At the ML-r2SCAN meta-GGA level, ordered BaSi0.4Ge1.6 (Cmc2_1, No. 36) shows a shear modulus of 26.4 GPa.

According to ML-r2SCAN+U, Mg5Se9 (P-1, No. 2) has a shear modulus of 25.9 GPa.

According to ML-r2SCAN+rVV10, C10H12BrNO2 (P2_1, No. 4) has a shear modulus of 5.4 GPa.

According to ML-r2SCAN+rVV10, Na3Y5Np2MnGe4Se20 (P2_1/c, No. 14) has a shear modulus of 21.7 GPa.

At the ML-r2SCAN meta-GGA level, Mg7Te2SeS10 (C2/c, No. 15) shows a shear modulus of 38.7 GPa.

According to ML-r2SCAN meta-GGA, NaSmS2 (Im-3, No. 204) has a shear modulus of 31.9 GPa.

At the ML-r2SCAN meta-GGA level, La3MnCrCu3P5 (C2, No. 5) shows a shear modulus of 51 GPa.

At the ML-r2SCAN meta-GGA level, LaSc4GeS4 (R-3m, No. 166) shows a shear modulus of 56 GPa.